Machine-learning estimates, not calculations

Crystal & Theory & Remark & Work of separation [J/m²] \\
\hline
Ta$_5$Si$_3$ (110) [I4/mcm] deposited on Cs$_2$SnCl$_6$ (100) [Fm$\bar{3}$m] & ML-r2SCAN+rVV10 & this method failed a lab check: work of separation & 0.7 \\
SrNbO$_3$ (010) [Pnma] deposited on YPt$_3$ (110) [Pm$\bar{3}$m] & ML-r2SCAN+rVV10 & - & 3.3 \\
MgMoN$_2$ (0001) [P6$_3$/mmc] deposited on SrBiO$_3$ (011) [P2$_1$/c] & ML-r2SCAN+rVV10 & - & 3.4 \\
NbIr (101) [P4/mmm] deposited on Ga$_2$O$_3$ (0001) [R$\bar{3}$c] & ML-r2SCAN+rVV10 & this method failed a lab check: work of separation & 2.5 \\